Estimates, from a fitted model

# ML-estimated Debye temperature [K]; ML-estimated formation enthalpy [eV/atom]; ML-estimated bulk modulus [GPa]; ML-estimated total thermal conductivity [W/(m K)]
P2Te3 | 180 0.04 27.5 1.6
CrSeBr [Pmmn] | 210 -0.87 18.1 4.2
Co2AgS2 | 280 -0.34 83 6.5
Hf0.91Ta0.09 | 190 -0.05 105 14
K2Pt | 160 -0.11 21.6 2.0
CeSi4Rh4 | 400 -0.95 172 9
Li0.88Nb3O0.47N3.53 | 480 -1.32 233 14
Gd2Re3Ge5 | 300 -0.48 152 5.8